Surrogate-model predictions for real and hypothetical materials (not first-principles results):

formula & space group & case & method & result \\
\hline
BiNiLa$_{3}$S$_{7}$ & P6$_{3}$ & temperature: 300 K & ML-r²SCAN & phonon frequency at which cumulative κ$_{lat}$ reaches 90% of the total 84 cm⁻¹ \\
CaSr6Ag4 & P-6m2 & - & ML-r²SCAN & ratio of bulk to shear moduli (K/G) 2.7 \\
BaCu$_{2}$O$_{2}$(001) grown on WO$_{3}$(001) & - & - & ML-r2SCAN+rVV10 with HSE06 band edges & conduction band offset (BaCu$_{2}$O$_{2}$ relative to WO$_{3}$) 2.4 eV \\
GeSb$_{2}$O$_{7}$ & C222$_{1}$ & - & ML-r2SCAN + SOC & r2SCAN band gap with spin-orbit coupling 1.7 eV \\
Sn$_{3}$IrTa$_{12}$ & Pmmm & - & ML-r²SCAN & ρλ along the most favorable axis 18 ×10⁻¹⁶ Ω m² \\
FrVAs$_{2}$O$_{8}$ & C2/m & - & ML-r²SCAN & density of states effective mass of holes 6 mₑ \\
LaYAgZn & F-43m & - & ML-r²SCAN & ε″ (interband, 5 eV) 5.7 \\
TaSrSb$_{3}$ & Pbcm & - & ML-r2SCAN+rVV10 & E$_{form}$ (SOC) -0.5 eV/atom \\
Bi$_{4}$SnCa$_{4}$ & P2$_{1}$2$_{1}$2$_{1}$ & - & ML-r²SCAN & normal-incidence reflectance below the band gap 0.35 \\
ZnCoLa$_{4}$ & F$\bar{4}$3m & - & ML-r²SCAN & R at λ = 650 nm 67 % \\
BaLaNiRuO6 & I-4 & - & ML-HSE & optical index n 2.4 \\
AuO & C2/m & - & ML-r²SCAN & ε″ (interband, 3 eV) 6.9 \\
BaGe$_{2}$O$_{5}$ (barium digermanate) & C2/c & - & ML-r²SCAN & average phonon frequency 372 cm⁻¹ \\
Pt$_{3}$AgCa & Cmcm & - & ML-r²SCAN & ε″ (interband, 5 eV) 5.4 \\
Rh(111) coating on PdCoO$_{2}$(01$\bar{1}$2) & - & - & ML-r2SCAN+rVV10 & separation between the metal and substrate slabs 1.9 angstrom \\
Pnma TaVO5(100) on R-3m RbSmSe2(10-14) & - & - & ML-r2SCAN+rVV10 & d$_{min}$ (film–substrate) 2.3 angstrom \\